compound  functional  result
GaAs0.25Sb0.75/Zn0.5Cd0.5Te on CdTe(001)  ML-HSE06+SOC  estimated bandgap of Zn0.5Cd0.5Te 1.27 eV
Al0.5625Ga0.4375As0.0625P0.9375/GaAs0.8125Sb0.1875 on GaAs(001)  ML-HSE06+SOC  estimated bandgap of GaAs0.8125Sb0.1875 1.00 eV
Si0.84375Ge0.15625/In0.3125Al0.6875As0.75P0.25 on Si0.75Ge0.25(001)  ML-HSE06+SOC  estimated bandgap of In0.3125Al0.6875As0.75P0.25 1.40 eV
interface of In0.5Al0.125Ga0.375P with Zn0.6875Mg0.3125S0.5Te0.5, pseudomorphic on GaAs(110)  ML-HSE06+SOC  estimated bandgap of Zn0.6875Mg0.3125S0.5Te0.5 2.18 eV
Al0.1875Ga0.8125N/In0.0625Al0.8125Ga0.125N on AlN(0001)  ML-HSE06+SOC  estimated bandgap of In0.0625Al0.8125Ga0.125N 4.72 eV
Si0.71875Ge0.28125/Si0.75Ge0.25 on Si(001)  ML-HSE06+SOC  estimated bandgap of Si0.75Ge0.25 0.94 eV
InAs/GaAs on GaAs(001)  ML-HSE06+SOC  estimated bandgap of GaAs 1.29 eV
interface of AlGaSb (Al fraction 0.375) with AlGaSb (Al fraction 0.625), pseudomorphic on AlSb(001)  ML-HSE06+SOC  estimated bandgap of Al0.625Ga0.375Sb 1.29 eV
interface of GaSb with In0.1875Al0.8125As0.6875Sb0.3125, pseudomorphic on In0.3125Ga0.6875As(001)  ML-HSE06+SOC  estimated bandgap of In0.1875Al0.8125As0.6875Sb0.3125 1.50 eV
interface of In0.625Al0.375As0.6875P0.3125 with GaPSb (Sb fraction 0.5625), pseudomorphic on GaAs(001)  ML-HSE06+SOC  estimated bandgap of GaP0.4375Sb0.5625 1.09 eV
interface of AlAsSb (Sb fraction 0.3125) with AlAsSb (Sb fraction 0.75), pseudomorphic on In0.625Ga0.375As(001)  ML-HSE06+SOC  estimated bandgap of AlAs0.25Sb0.75 1.33 eV
interface of HgCdS (Hg fraction 0.5625) with InAlP (In fraction 0.5625), pseudomorphic on In0.25Ga0.75As(001)  ML-HSE06+SOC  estimated bandgap of In0.5625Al0.4375P 2.15 eV
interface of AlAsSb (Sb fraction 0.6875) with InAlAs (In fraction 0.5), pseudomorphic on InP(001)  ML-HSE06+SOC  estimated bandgap of In0.5Al0.5As 1.42 eV
Al0.25Ga0.75As/AlAs on Al0.5625Ga0.4375As(001)  ML-HSE06+SOC  estimated bandgap of AlAs 1.98 eV
interface of AlAsSb (Sb fraction 0.8125) with In0.6875Al0.0625Ga0.25As0.75Sb0.25, pseudomorphic on InP(001)  ML-HSE06+SOC  estimated bandgap of In0.6875Al0.0625Ga0.25As0.75Sb0.25 0.306 eV
interface of CdMgS (Cd fraction 0.4375) with MgSe, pseudomorphic on GaAs0.375P0.625(001)  ML-HSE06+SOC  estimated bandgap of MgSe 2.88 eV
interface of Al0.1875Ga0.8125As0.25P0.75 with In0.1875Al0.1875Ga0.625As, pseudomorphic on GaAs(001)  ML-HSE06+SOC  estimated bandgap of In0.1875Al0.1875Ga0.625As 1.34 eV
In0.5625Al0.4375As/InP on In0.375Al0.625As(001)  ML-HSE06+SOC  estimated bandgap of InP 1.41 eV
interface of GaAsP (P fraction 0.0625) with AlAsP (P fraction 0.3125), pseudomorphic on GaAs(001)  ML-HSE06+SOC  estimated bandgap of AlAs0.6875P0.3125 1.93 eV
interface of Sn0.125As0.875 with SiGe (Ge fraction 0.15625), pseudomorphic on Si0.75Ge0.25(001)  ML-HSE06+SOC  estimated bandgap of Si0.84375Ge0.15625 1.02 eV
interface of ZnTe with Ge, pseudomorphic on GaAs(001)  ML-HSE06+SOC  estimated bandgap of Ge 0.69 eV
interface of ZnO with InAlN (In fraction 0.125), pseudomorphic on ZnO(10−10)  ML-HSE06+SOC  estimated bandgap of In0.125Al0.875N 3.82 eV
Zn0.875Mg0.125Se0.625Te0.375/Al0.3125Ga0.6875As0.625Sb0.375 on AlP0.375Sb0.625(110)  ML-HSE06+SOC  estimated bandgap of Al0.3125Ga0.6875As0.625Sb0.375 1.00 eV
GaAs/In0.5625Al0.4375P on In0.125Al0.875As(001)  ML-HSE06+SOC  estimated bandgap of In0.5625Al0.4375P 2.18 eV